Approximate values: calculated results with some random noise added.

The approximate HSE06 + SOC data give the hole barrier from the first layer into the second for the interface of indium phosphide with ZnTe0.75S0.25 on InP(110) as -0.17 eV.
The approximate r²SCAN+rVV10 number for the work of separation of P4/mbm Nb3Si2(110) on F-43m GaP(110) (remark: this method failed a lab check: work of separation) is 2.5 J/m².
For the hydrogen-vacancy pair (H(i)–v(O)) in cassiterite (stannic oxide) (remark: the atom fills the vacancy), the approximate hybrid DFT (HSE06) binding energy (positive if they attract) (between neutral defects) is about 0.41 eV.
Question: For the oxygen-vacancy pair (O(i)–v(Si)) in beta-trisilicon tetranitride (remark: v_Si–O_i(-4) may not be converged; v_Si–O_i can rearrange into a lower defect), what is the transition level above valence band (-3/-4) in approximate hybrid DFT (HSE06)? Answer: about 3.61 eV.
With exchange and correlation described by approximate HSE06 + SOC, the segregation energy from the bulk for C substituting for Ge in the amorphous layer at the Ti0.50(Si,Ge)0.50/Si0.5Ge0.5 interface (site 3, coordinated by 4 Ti and 3 Si, wide sample 3) is -0.49 eV.
Method: approximate hybrid DFT (HSE06); property: binding energy (positive if they attract) (between neutral defects); structure: the vacancy-boron pair (v(Si)–B(Si)) in 4H-carborundum (remark: B_Si–v_Si(0) can rearrange into a lower defect; B_Si–v_Si can rearrange into a lower defect; v_Si can rearrange into a lower defect); value: about 1.18 eV.
Method: approximate DFT (r2SCAN); property: segregation energy (from the interior of Ge); structure: the Si0.5Ge0.5/Ge(001) heterojunction with an interfacial Ge or Si atom replaced by Te (1.55 x 10^14 cm^-2) (remark: the alloy is an ordered stand-in); value: -0.2 eV.
System: the bismuth oxyselenide (101) [I4/mmm]/RbLuO2(0001) [R-3m] interface; functional: approximate r²SCAN+rVV10; work of separation: 0.36 J/m².
Result for tellurium substituted for arsenic at the interface of AlAs grown on GaAs(001) (1.56 x 10^14 cm^-2), approximate DFT (r2SCAN) level, segregation energy (from the interior of GaAs): 0.0 eV.
In this work, the solute-vacancy binding energy (positive if they attract) for vacancy-mediated rhenium diffusion on the iridium sublattice in fcc iridium at the approximate DFT (r2SCAN) level is -0.03 eV.
The entry for Ca on AlSb(001) (remark: this method failed a lab check: a barrier's change between two contacts on one III–V crystal; this method failed a lab check: a barrier's change between two nitrides or other such compounds on Si or Ge) records the approximate r²SCAN with HSE06 band edges electron barrier as 0.4 eV.
